formula	functional	remark	work of adhesion [J m⁻²]
double-layer MnS	ML-r2SCAN+rVV10	this method failed a lab check	0.381
double-layer Zr2AsS2	ML-r2SCAN+rVV10	this method failed a lab check	0.330
double-layer Nb3PtCl7	ML-r2SCAN+rVV10	this method failed a lab check	0.248
double-layer BiCl3	ML-r2SCAN+rVV10	this method failed a lab check	0.192
double-layer TlF(Cl2O)2	ML-r2SCAN+rVV10	this method failed a lab check	0.256
double-layer TaCoTe4	ML-r2SCAN+rVV10	this method failed a lab check	0.357
double-layer AlO(OH)	ML-r2SCAN+rVV10	this method failed a lab check	0.931
double-layer ZnC4H2O4(H2O)2	ML-r2SCAN+rVV10	this method failed a lab check	0.621